Approximate values from a learned model for materials that may not exist (not simulated directly)

* NiCaSb (#62), Ni–Ca exchange defect, charge: 0: ML-r2SCAN ΔE for site exchange of a nearby atom pair 3.05 eV
* Y4Pt3Ga (Pm), (111) surface: ML-r2SCAN specific surface energy 1.17 J m⁻²
* U2Tl3KS6 (#12): ML-r²SCAN+rVV10 m_h 6.7 m₀
* film of Ho on GaN(10-10): ML-r²SCAN with HSE06 band edges (remark: this method failed a lab check; 4f levels left out) n-type Schottky barrier height 0.67 eV
* a-HfSiO4–Sn3W interface, with 4.5 O/nm² at the interface: ML-r2SCAN (remark: a learned potential made the glass) work of separation W_sep without relaxation 1.14 J m⁻²
* tetragonal Zr3GeO8(101) on a hexagonal LaSeF(10-12) substrate: ML-r²SCAN+rVV10 (remark: this method failed a lab check) interfacial work of separation 1.68 J m⁻²
* ZnRuCo2N (#123): ML-r2SCAN predicted bandgap energy 0.00 eV
* junction between Cd0.6875Zn0.3125Se and AlSb0.5As0.5 on In0.25Al0.75As(001): ML-HSE06 + spin-orbit coupling (remark: this method failed a lab check) ΔE_v (Zn0.3125Cd0.6875Se relative to AlAs0.5Sb0.5) -0.98 eV